Estimates, from a fitted model

Each compound, then its ML-estimated band gap energy [eV]
RbHoCoSe3: 1.24
ZrHg3Se1.6S0.4Cl6: 2.82
Ta7Ni3O19: 3.50
Ga0.2F0.8: 6.14
Ag2HgSnSTe3: 0.65
HgLaRbSe3: 2.47
Hg2CN2Br2: 3.19
SrMgBiF: 0.99
K0.94Cs0.06SbS2O8: 4.62
MgCuSe2: 1.16
K3AsSe4: 2.10
Co2.7Mn0.3V2O8: 1.82
P21/c Ba1.5Ca0.5DyNbO6: 3.77
Cs2Ba3(As2O7)2: 4.72
Ga1.8La0.2O3: 4.75
BaZr0.9Fe0.1O3: 3.04
Er2HfS5: 1.44
Cs2SnBr2.6Cl3.4: 3.72
Nd4Te3O4: 1.61
Cu2LuAl0.7In0.3Te4: 1.25
Cd0.92Ni0.08O: 2.35
Ni0.06Mg0.94O: 5.59
MgNd2S4: 2.70
K5ReO6: 2.54